{"compound": "glassy In7As26Te67", "method": "ML-r2SCAN+rVV10", "remark": "a learned potential made the glass", "density [g/cm³]": 5.55}